Machine-learning estimates, not calculations

| Compound | Functional | Remark | Work of separation [J/m²] |
|---|---|---|---|
| Pnma Ca3SiO(001) on F-43m SiGe(110) | surrogate r2SCAN+rVV10 | - | 1.69 |
| P-3m1 Sc2C(0001) on R-3m Ca2AsI(0001) | surrogate r2SCAN+rVV10 | this method failed a lab check: work of separation | 0.71 |
| Fm3̄m Al(100) on a Fd3̄m TiW(111) [bcc (111)] substrate | surrogate r2SCAN+rVV10 | - | 4 |
| Pm3̄m MgPd(100) on an I4/mmm TiAl₃(001) substrate | surrogate r2SCAN+rVV10 | - | 3.92 |
| P4/mmm MnIr(110) on P4/mmm TiAlN2(110) [rock salt (100)] | surrogate r2SCAN+rVV10 | - | 2.66 |
| Pm3̄m LaZn(110) on a Cmcm ZrGe₂(001) substrate | surrogate r2SCAN+rVV10 | - | 2.38 |
| P6/mmm YB₂(101̄1) on a Pnma TlAgTe(100) substrate | surrogate r2SCAN+rVV10 | this method failed a lab check: work of separation | 1.38 |
| P6₃/mmc Be(0001) on an I4/mcm CoSn₂(110) substrate | surrogate r2SCAN+rVV10 | - | 1.77 |
| Pm3̄m HoHg(111) on a Pm3̄m TiIr₃(111) substrate | surrogate r2SCAN+rVV10 | - | 3.55 |
| Pm3̄m TbZn(110) on a P2₁/m Pt₆Si₅(001) substrate | surrogate r2SCAN+rVV10 | - | 3.26 |
| P6322 Ni3N(11-21) on Fm-3m GeTe(110) | surrogate r2SCAN+rVV10 | this method failed a lab check: work of separation | 1.84 |
| 6H SiC(0001)B on a R3m MoS₂(0001) substrate | surrogate r2SCAN+rVV10 | - | 0.64 |